Machine-learning estimates

[ML-r2SCAN+rVV10] Rb3ZnCl5 [I4/mcm]: estimated minimum vertical gap between the valence and conduction bands = 4.97 eV
[ML-HSE06 hybrid DFT] Hg1 Mg2 Te3 [P3_1, No. 144]: estimated minimum vertical gap between the valence and conduction bands = 2.03 eV
[ML-HSE06 hybrid DFT] Cu2Ti2Te2S11 [Pnma]: estimated minimum vertical gap between the valence and conduction bands = 1.34 eV
[ML-r2SCAN+U+rVV10] Cd2 Cr3 O15 Sr1 [P2_1/m, No. 11]: estimated minimum vertical gap between the valence and conduction bands = 2.19 eV
[ML-HSE06 hybrid DFT] Ge1 La2 O7 Si1 [Ccc2, No. 37]: estimated minimum vertical gap between the valence and conduction bands = 5.86 eV
[ML-r2SCAN meta-GGA] ScGaGeO5 [P4mm]: estimated minimum vertical gap between the valence and conduction bands = 3.51 eV
[ML-HSE06 hybrid DFT] Ga1 La6 Mn1 O24 Ti3 [P1, No. 1]: estimated minimum vertical gap between the valence and conduction bands = 2.44 eV
[ML-r2SCANh] Hf7 Lu3 N19 Ti2 Zr3 [Cm, No. 8]: estimated minimum vertical gap between the valence and conduction bands = 1.78 eV